ML-DFT-r2SCAN gives Ag$_5$SbS$_4$(011) surface [Immm, #71] an E$_{surf}$ of 0.23 J/m².

ML-r2SCAN+D4 predicts that intermetallic CdAg(001) surface [C2/m, #12] has an E$_{surf}$ of 0.86 J/m².